ML-r2SCAN+rVV10, quasi-harmonic to first order predicts that Na3Cu3SiSn3Te7 in #156 has a direction-averaged linear expansion coefficient αL(300 K) computed with the r2SCAN functional of 19.8 ppm/°C.
ML-r2SCAN meta-GGA predicts that a (1 5 -2) slab of Cu2Pt5Pd2 in #12 has a surface energy γ of 1.67 J/m^2.
ML-r2SCAN+rVV10 gives H16C9S2BrN7 in P-1 an estimated energy gap of 3.27 eV.
ML-r2SCAN+rVV10 gives YPt2(100) [Fd-3m] grown on NbN(10-12) [P-6m2] (remark: this method failed a lab check) a work per unit area to separate the interface into two free surfaces of 3.70 J/m^2.
ML-r2SCAN meta-GGA predicts that a (1 -1 0) slab of AlZrCu2 in #2 has a surface energy γ of 1.90 J/m^2.
ML-r2SCAN meta-GGA predicts that Ca2Ge2O8 in #15 has a static εr of 9.0.
ML-r2SCAN meta-GGA predicts that F in Ti at 500 K has a Gibbs energy of GB segregation of -0.19 eV.
ML-r2SCAN meta-GGA predicts that Na3TlPt2O6 in C2/m has an electron band mass of 1.12 m_e.